Predictions of a model fitted to DFT for materials that may not exist.

crystal & symmetry & system & theory & remark & result \\
\hline
ScNi3 & I4/mmm & - & ML-r²SCAN & - & plasma frequency 3.54 eV \\
Na9ScMo6O24 & Pm & Na antisite on the O site (NaO) & ML-HSE & further charges may be stable & transition level above valence band (0/-1) 5.11 eV \\
FeTi6SbO16 & Pmmm & - & ML-r²SCAN+U & - & hole mass 1.97 m_e \\
amorphous Si0.6Sc0.4O1.8/single-layer WS2 & - & - & ML-r²SCAN with hybrid band edges & a learned potential made the glass; this method failed a lab check & electron barrier 2.28 eV \\
KBaHfNbO6 & F-43m & neutral Hf vacancy (VHf), Hf-rich & ML-r²SCAN & - & formation energy 15.70 eV \\
RbAg6NbO6 & R-3m & - & ML-r²SCAN & - & hole mass 1.46 m_e \\
In0.375Al0.625P/In0.0625Al0.9375As0.3125P0.6875 on GaAs(001) & - & - & ML-HSE06 + SOC & this method failed a lab check & electron barrier from the first layer into the second -0.17 eV \\
CaCuAg2Al2 & Cmmm & - & ML-r²SCAN & - & formation energy -0.26 eV per atom \\
BaGa2O4 & Pbcn & - & ML-r²SCANh & - & electronic permittivity 3.21 \\
Si (111) contacted by Mo3Ga & - & - & ML-r²SCAN & - & interface energy 0.96 J/m² \\
amorphous Si0.71Ca0.17P0.12O1.89 & - & - & ML-r²SCAN+rVV10 & a learned potential made the glass & Young's modulus 61 GPa \\
crystalline Re3Zn/amorphous SiO2 stack & - & - & ML-r²SCAN & a learned potential made the glass; this method failed a lab check & effective work function 4.43 eV \\
Pt8AuB5 & C2/m & - & ML-r²SCAN & - & bulk modulus 211 GPa \\
Ir(001) on AlF3(01−12) (rhombohedral trifluoride structure) & - & - & ML-r²SCAN+rVV10 with HSE06 band edges & - & electron barrier 2.75 eV \\
Mg6CuIn2 & P-62m & - & ML-r²SCAN & - & estimated band gap 0.00 eV \\
YMg2Al & Fm-3m & - & ML-r²SCAN, quasi-harmonic to first order & - & mean linear thermal expansion at 300 K by r2SCAN 16.6 10⁻⁶/K \\